Neural-network predictions for possibly hypothetical materials:

* Cd2SiAs4(210) surface in Pnma: ML-r²SCAN IP 4.98 eV
* BeAl2O4(101) (olivine structure) covered by Y(0001): ML-r²SCAN+rVV10 with HSE06 band edges barrier height Φ_Bn 3.41 eV